Surrogate-model predictions

ML-estimated r2SCAN+rVV10 gives Na(110) bonded to Nb-terminated Nb2AlC(0001) (remark: this method has passed no lab check, and failed one on pairs that react) a W_sep of 1.46 J/m2. ML-estimated r2SCAN+rVV10 predicts that P21/m MoTe2(001) on P-6m2 MoC(11-20) has a W_sep of 1.22 J/m2. ML-estimated r2SCAN+rVV10 gives P63/mmc Mg(10-11) on Pnma GdScO3(001) (remark: this method failed a lab check: work of separation) a W_sep of 1.13 J/m2. ML-estimated r2SCAN+rVV10 predicts that MnPt(101) on AlTi4N3(0001) has a W_sep of 4.57 J/m2.